Estimates, from a fitted model

Columns: ML-estimated volume per atom [Å³]; ML-estimated bulk modulus B [GPa]
Dy5O5Ga12Pd4Si6, 16.84 104
SrSn2B2O8, 12.03 103
Fe3Sb2S7, 20.4 38.3
NH6CoS6YO3 (P-1), 14.44 27.1
CaLi2CSO3F, 12.67 47.8
Rb2BaGd2P4O15, 15.07 60
CaC6S4.5Br0.5N2H4 (P2_1/c), 15.41 13.8
K9Ni6C8O24F5, 12.84 59
Y2GeSe4, 25.9 52
CHoOSc, 14.23 153
Na4Au3As20 (Pm-3n), 24.2 34.3
TbB2Pt2, 14.12 186
GdP2Rh3, 15.22 167
Nd3Ni29Ag4Pt10, 13.57 172
CsZnBe3Br9, 29.9 12.7
C4O4N2MnCl2, 17.38 16.0